Estimates, from a fitted model

Table. ML-estimated polycrystalline bulk modulus [gigapascals].
HfO is 226
Ni2ZnH6 is 98
Ti6AlSiC2.8Nb1.2 is 163
YCl2 is 28.0
Ar0.9Nd0.1 is 4.97
Mg6FeRePb2 is 65
O4W3S4 is 72
MnTe5Se is 22.7